Estimated by a model fitted to DFT

surrogate r2SCAN+rVV10 predicts that a film of CoAsS (010) (Pca2_1) on NaInS2 (10-14) (R-3m) has a work of separation of 0.78 J/m².

surrogate r2SCAN+rVV10 predicts that P-6m2 LiPd(0001) on I41/amd YVO4(100) (remark: this method failed a lab check: work of separation) has a work of separation of 1.6 J/m².

surrogate r2SCAN+rVV10 gives a film of TaC (100) (Fm-3m) on ErMg (110) (Pm-3m) a work of separation of 2.68 J/m².

surrogate r2SCAN+rVV10 predicts that a film of V2AlC (0001) (P6_3/mmc) on BaMoO3 (110) (Pm-3m) has a work of separation of 2.91 J/m².

surrogate r2SCAN+rVV10 gives R-3m RbSmO2(10-14) on Pbcn CaNb2O6(010) a work of separation of 0.97 J/m².

surrogate r2SCAN+rVV10 predicts that a film of AgAuF4 (110) (I4/mcm) on La2Hf2O7 (110) (Fd-3m) has a work of separation of 0.85 J/m².

surrogate r2SCAN+rVV10 predicts that P63/mmc Cd(10-10) on Fm-3m CoSi2(111) has a work of separation of 1.59 J/m².

surrogate r2SCAN+rVV10 gives a film of CuAu (110) (P4/mmm) on Ta2Se3 (10-1) (P2_1/m) a work of separation of 0.91 J/m².

surrogate r2SCAN+rVV10 gives a film of Ni3Sn4 (001) (C2/m) on PbSe (100) (Fm-3m) (remark: this method failed a lab check: work of separation) a work of separation of 0.88 J/m².

surrogate r2SCAN+rVV10 gives a film of Ti2AlC (0001) (P6_3/mmc) on ZrW2 (110) (Fd-3m) a work of separation of 4.42 J/m².

surrogate r2SCAN+rVV10 gives a CuAu (101)/LiTaO3 (10−10) stack (remark: this method failed a lab check: a work of adhesion's change between two substrates) a work of separation of 0.79 J/m².

surrogate r2SCAN+rVV10 predicts that a film of TbZn (100) (Pm-3m) on SiO2 (110) (I-42d) (remark: this method failed a lab check: work of separation) has a work of separation of 3.26 J/m².

surrogate r2SCAN+rVV10 predicts that a film of Na (110) (Im-3m) on ZnSb2O6 (100) (P4_2/mnm) (remark: this method failed a lab check: work of separation) has a work of separation of 2.15 J/m².

surrogate r2SCAN+rVV10 gives a film of BP (110) (F-43m) on LaN (100) (Fm-3m) a work of separation of 0.88 J/m².

surrogate r2SCAN+rVV10 predicts that Cmcm TaB(001) on Pnma Mg2SiO4(100) (remark: this method failed a lab check: work of separation) has a work of separation of 1.71 J/m².

surrogate r2SCAN+rVV10 predicts that a film of Mo2GaC (0001) (P6_3/mmc) on IrGe4 (10-10) (P3_121) has a work of separation of 3.91 J/m².

surrogate r2SCAN+rVV10 predicts that a film of Sr3SiO (010) (Pnma) on AgYTe2 (001) (P-42_1m) has a work of separation of 1.29 J/m².

surrogate r2SCAN+rVV10 gives a film of MgBe2N2 (0001) (P-3m1) on K2PtS2 (011) (Immm) a work of separation of 0.4 J/m².

surrogate r2SCAN+rVV10 gives a film of AgScO2 (11-20) (R-3m) on AlGaN2 (010) (Pmc2_1) [wurtzite (10-10)] a work of separation of 2.23 J/m².

surrogate r2SCAN+rVV10 gives a film of BeTe (110) (F-43m) on Cu2S (101) (P4_32_12) a work of separation of 0.54 J/m².

surrogate r2SCAN+rVV10 gives a film of C (0001) (P6_3/mmc) on TiSi2 (111) (Fddd) a work of separation of 0.3 J/m².

surrogate r2SCAN+rVV10 gives C2/m Ni3Sn4(100) on Pm-3m CoGa(111) a work of separation of 3.5 J/m².

surrogate r2SCAN+rVV10 predicts that Im-3m Na(100) on P63/mcm Y5Si3(10-10) has a work of separation of 0.92 J/m².

surrogate r2SCAN+rVV10 predicts that a Cr (110)/MgSiN2 (100) stack (remark: this method failed its lab check) has a work of separation of 2.87 J/m².